Estimated by a model fitted to DFT

formula, functional, remark, work of separation [J/m²]
MoN(0001) (δ-MoN structure) covered by Be(0001), ML-predicted r2SCAN+rVV10, "this method has passed no lab check, and failed one on pairs that react", 3.68
Fm-3m Cu(111) on P63/mmc Ta4AlC3(0001), ML-predicted r2SCAN+rVV10, -, 4.21
Pm-3m Ni3Si(100) on R-3m NaTlO2(10-14), ML-predicted r2SCAN+rVV10, this method failed a lab check: work of separation, 2.35
R-3m BaNiF6(11-20)/P63mc InN(0001)B stack, ML-predicted r2SCAN+rVV10, -, 1.66
Pm-3m PdCu3(100)/Cmcm CrB(010) stack, ML-predicted r2SCAN+rVV10, -, 3.69
P6222 NbGe2(0001)/R-3c InF3(0001) stack, ML-predicted r2SCAN+rVV10, this method failed a lab check: work of separation, 1.16
Fm-3m Ir(111)/R-3m RbLaS2(0001) stack, ML-predicted r2SCAN+rVV10, this method failed a lab check: work of separation, 0.43
Pnma NiGe(001)/R-3m Ba2NF(0001) stack, ML-predicted r2SCAN+rVV10, this method failed a lab check: work of separation, 0.78
Pnnm Zr2Se(100)/Pnma Ni2Ge(100) stack, ML-predicted r2SCAN+rVV10, -, 2.09
Pm-3m FeRh(111)/P-3m1 Ni2In3(0001) stack, ML-predicted r2SCAN+rVV10, -, 3.42
P63/mmc MgMoN2(10-10) on P63mc ZnO(11-20), ML-predicted r2SCAN+rVV10, -, 1.13
Fd-3m LaRu2(111)/Pm-3m HoRh(111) stack, ML-predicted r2SCAN+rVV10, -, 3.09
Pm-3m LaZn(110)/P6/mmm TiB2(10-12) stack, ML-predicted r2SCAN+rVV10, -, 3.17
I4/mcm Ni2B(110)/P63/mmc NiAs(10-10) stack, ML-predicted r2SCAN+rVV10, -, 3.16
P-3m1 ZrSe2(0001)/P41212 TeO2(101) stack, ML-predicted r2SCAN+rVV10, -, 0.25
HfC(110) (rock salt structure) covered by Mg(0001), ML-predicted r2SCAN+rVV10, "this method has passed no lab check, and failed one on pairs that react", 2.99
P63/mmc La(0001)/Pmmn Cu3Ge(001) stack, ML-predicted r2SCAN+rVV10, -, 2.57
MgGa2O4(001) (spinel structure) covered by Ca(111), ML-predicted r2SCAN+rVV10, this method failed a lab check: a work of adhesion's change between two substrates, 1.48
R-3m Y2C(0001)/I4/mcm CuAl2(110) stack, ML-predicted r2SCAN+rVV10, -, 2.51
R32 Ni3Se2(10-11)/Pnma Ca2Sn(001) stack, ML-predicted r2SCAN+rVV10, this method failed a lab check: work of separation, 1.39
P63/mmc Pt2Si3(0001) on I-42d CaGeN2(110), ML-predicted r2SCAN+rVV10, this method failed a lab check: work of separation, 2.45
I41/amd WB(112)/Fm-3m TbN(100) stack, ML-predicted r2SCAN+rVV10, this method failed a lab check: work of separation, 2.34
P63/mmc V2AlC(0001)/Pm-3m HoRh(111) stack, ML-predicted r2SCAN+rVV10, -, 4.04
Pm-3m ScPt3(111)/P63/mmc LiO(10-12) stack, ML-predicted r2SCAN+rVV10, this method failed a lab check: work of separation, 2.29